Q: What does ML-DFT-r2SCAN give for ZnSn2Cl6 in C2/c?
A: The static k value is 17.

Q: What does ML-DFT-r2SCAN give for CdZr4(AsO4)6 in R-3?
A: The static k value is 10.

Task: estimate the ML-DFT-r2SCAN result for AgTeO3 in P21/m.
Answer: static k value 25

Task: estimate the ML-HSEsol result for Mg2TiO4 in Ima2.
Answer: static k value 24

Q: What does ML-DFT-r2SCAN give for ordered K1.5Na0.5OsO4 in P-3m1?
A: The static k value is 9.

Q: What does ML-r²SCANh give for Fr2Ba3Cd2Sn6O18 in C2/m?
A: The static k value is 12.

Task: estimate the ML-r²SCANh result for ordered AgCd0.5Zn1.5AlS4 in P-1.
Answer: static k value 8

Task: estimate the ML-r²SCAN and HSE06 result for KBiTe2 in Fd-3m.
Answer: static k value 40

Task: estimate the ML-r²SCAN+U and PBEsol+U result for Fe2O(PO4) in C2/c.
Answer: static k value 21

Q: What does ML-r²SCAN and r²SCAN+rVV10 give for Hg2CdTeS2 in Cmc21?
A: The static k value is 17.

Task: estimate the ML-r²SCAN and r²SCAN+rVV10 result for Ga6Hg3Te8S4 in I-4.
Answer: static k value 14

Task: estimate the ML-DFT-r2SCAN result for Al9Ti2O16(BO3) in Cm.
Answer: static k value 11

Q: What does ML-r²SCAN+rVV10 and HSE06 give for (B3P4H16)(BF4) in Cmm2?
A: The static k value is 3.7.

Q: What does ML-r²SCAN and HSE06 give for AgBiCu2H8 in I422?
A: The static k value is 16.

Q: What does ML-DFT-r2SCAN give for ordered Cd0.75Zn0.25Se in I-42m?
A: The static k value is 10.

Q: What does ML-r²SCAN and r²SCAN+rVV10 give for CuZn2GaSe4 in I-42m?
A: The static k value is 10.

Task: estimate the ML-r²SCAN and r²SCAN+rVV10 result for Cs2Pt3Se4 in Fmmm.
Answer: static k value 9

Q: What does ML-DFT-HSE06 give for ordered K0.375Li2.625O2 in P41212?
A: The static k value is 10.

Q: What does ML-DFT-r2SCAN give for Rb4Mg4Ta3P9O36 in R3m?
A: The static k value is 8.

Task: estimate the ML-DFT-r2SCAN result for Li2CaTa2O7 in I4/mmm.
Answer: static k value 69

Task: estimate the ML-r²SCAN+U and HSE06 result for ordered Zn0.5Mg0.5Al2O4 in R3m.
Answer: static k value 9

Q: What does ML-r²SCAN and HSE06 give for Cs2TcF6 in P-3m1?
A: The static k value is 6.1.

Q: What does ML-r²SCAN and r²SCAN+rVV10 give for ordered Hg0.5Zn0.5Se in I-42d?
A: The static k value is 16.

Task: estimate the ML-r²SCAN and r²SCAN+rVV10 result for NaLiZrSe3 in Pna21.
Answer: static k value 23